{"compound": "Ti2Pd/H-terminated diamond (110) contact", "method": "ML-r²SCAN", "interfacial energy [J m⁻²]": 0.86}
{"compound": "Pd2Si on F-terminated diamond(110)", "method": "ML-r²SCAN", "interfacial energy [J m⁻²]": -3.56}
{"compound": "Ni2In/InGaAs2 (110) contact", "method": "ML-r²SCAN", "interfacial energy [J m⁻²]": 0.34}
{"compound": "ScH2 on Cd2SeTe(001)", "method": "ML-r²SCAN", "interfacial energy [J m⁻²]": -0.47}
{"compound": "HfNi2Si2 on Si(110), with segregated Li", "method": "ML-r²SCAN", "interfacial energy [J m⁻²]": 0.96}
{"compound": "NiSi2 on CdSe(10-10)", "method": "ML-r²SCAN", "interfacial energy [J m⁻²]": 1.03}
{"compound": "ZrGe on ZnS(001)", "method": "ML-r²SCAN", "interfacial energy [J m⁻²]": -0.19}
{"compound": "PtGe2 on Cd2SeTe(110)", "method": "ML-r²SCAN", "interfacial energy [J m⁻²]": 0.74}
{"compound": "TiSb2 on InGaP2(110)", "method": "ML-r²SCAN", "interfacial energy [J m⁻²]": 0.81}
{"compound": "ReSi/AlGaAs2 (001) contact", "method": "ML-r²SCAN", "interfacial energy [J m⁻²]": 1.71}
{"compound": "V3Si on O-terminated diamond(001)", "method": "ML-r²SCAN", "interfacial energy [J m⁻²]": -3.48}
{"compound": "Mo3Si on AlGaN2(0001)", "method": "ML-r²SCAN", "interfacial energy [J m⁻²]": 1.84}